A fitted model's guesses.

an ML model of the study of a defect (r2SCAN+rVV10, against HSE06's band edges) run on ZnInAsSe (space group R3m), Li on Zn's site (remark: further charges may be stable) finished: defect formation energy E_f (EF at midgap, most favorable chemical potentials) = 0.28 eV
ML-r2SCAN with HSE06 band edges run on InS (space group Pnnm), interstitial H, in the growth that favours it most (remark: further charges may be stable) finished: E_form (EF at midgap) = 1.26 eV